Rough figures, taken from calculations and perturbed at random

ZrO2 in P21/c, Co migration by the interstitial mechanism, monoclinic, charge +2, unpaired electrons: 1
functional: approximate DFT-r2SCAN
remark: If the spin changes on the way, to 3 unpaired electrons, the barrier in r2SCAN could be as low as 2.90 eV; If the spin changes on the way, to 3 unpaired electrons, the barrier in HSE06 could be as low as 2.59 eV
migration barrier (along [1 0 1]): 3.48 eV

germanium (Ge), N_Ge-Sn_Ge
functional: approximate DFT-HSE06
binding energy (positive if they attract) (N_Ge(+1) + Sn_Ge(0) → N_Ge–Sn_Ge(+1)): 0.78 eV

monoclinic hafnium oxide, Lu_Hf-Si_Hf
functional: approximate DFT-HSE06
binding energy (positive if they attract) (Lu_Hf(-1) + Si_Hf(0) → Lu_Hf–Si_Hf(-1)): 0.39 eV

α-Al2O3 in R-3c, C on Al's site next to a vacancy of Al
functional: approximate DFT-HSE06
remark: C_Al–v_Al(-3) may not be converged
transition level above valence band (-2/-3): 5.96 eV